Properties predicted by machine learning for real and hypothetical materials (not calculations).

ML-r2SCAN+rVV10 predicts that R-3m RbNdSe2(0001) on Pm-3m BaSnO3(110), fit 2 (remark: this method failed a lab check) has an ideal work of separation of 0.41 J/m^2.

ML-r2SCAN+rVV10 gives a film of zirconium diboride (112̄0) on gallium phosphide (110) (remark: this method failed a lab check) an ideal work of separation of 2.28 J/m^2.